RbV2N7H6 (C2/m)
functional: ML-r2SCAN
C66: 16 GPa

DyPd2Ca (Pnma)
functional: ML-r2SCAN
C66: 30 GPa

tetragonal PbHf3N2 (P42/m)
functional: ML-r2SCAN
C66: 80 GPa

orthorhombic AgFe2 (Cmc21)
functional: ML-r²SCAN+rVV10
C66: 51 GPa

tetragonal La2Ir4GaSi3 (P-4m2)
functional: ML-r2SCAN
C66: 65 GPa

tetragonal Sr4SnS5 (I4)
functional: ML-r²SCAN+rVV10
C66: 32 GPa

SrCd2AlGe (Imm2)
functional: ML-r2SCAN
C66: 32 GPa

orthorhombic Ba3RhZn (Fmmm)
functional: ML-r2SCAN
C66: 6 GPa

tetragonal Zr3P3C (I41/amd)
functional: ML-r2SCAN
C66: 92 GPa

tetragonal Sr2Ni3PdGe4 (P-4m2)
functional: ML-r2SCAN
C66: 28 GPa

triclinic Ca20H22Mo2Br2O8 (P-1)
functional: ML-r²SCAN+rVV10
C66: 36 GPa

tetragonal Th2AgO2 (I4/mmm)
functional: ML-r2SCAN
C66: 63 GPa